Within ML-r2SCAN, a pair of Ni_Ge and Ge_Ni antisite defects in NiGeSe (#129) (charge: 0) is found to have a total energy change on exchanging the positions of two nearby atoms of 2.41 eV.
C2H8K2N8O8 (#15) was studied in ML-r2SCAN+rVV10, where its hole effective mass mh* equals 10.8 mₑ.